At the ML-DFT-r2SCAN level, crystalline PdZn on amorphous HfO2 (remark: a learned potential made the glass; this method failed a lab check) shows a Φ_m,eff of 4.44 eV.